ML-HSE06+D3 gives La3Al5O12 garnet a static dielectric constant of 12.3.
ML-r²SCAN+rVV10 gives the (001) surface of Mg2HgCd2S5 (I-4m2) (from the bulk band edges) an ionization potential of 6.02 eV.
ML-DD-RSH-CAM gives Ti on Li's site in LiAlSi2O6 (C2/c) (remark: further charges may be stable) a transition level above valence band (+1/0) of 6.93 eV.
ML-r²SCAN+rVV10 predicts that Sn2N2S3 (P-1, triclinic) has a hole mass of 0.71 m_e.
ML-r2SCAN predicts that LaIn(AsO4)2 (I-4) has a shear modulus of 41.1 GPa.
ML-r2SCAN gives Eu2Sc4Ge3O2 (I4/mmm, tetragonal) a predicted band gap of 0.00 eV.
ML-r2SCAN predicts that ZrSeO5 (C2/c, monoclinic) (remark: without LO-TO splitting) has a highest zone-center phonon of 954 cm-1.
ML-r²SCAN+rVV10 gives amorphous hafnium gallium silicon bismuth oxide (Hf0.63Ga0.17Si0.14Bi0.06O1.885) (remark: a learned potential made the glass) a formation energy of -3.24 eV/atom.